crystal; space group; method; rigidity modulus [GPa]
CoTeO3; R32; ML-DFT-r2SCAN; 29.3
Mg2ZnMo2; R-3m; ML-DFT-r2SCAN; 50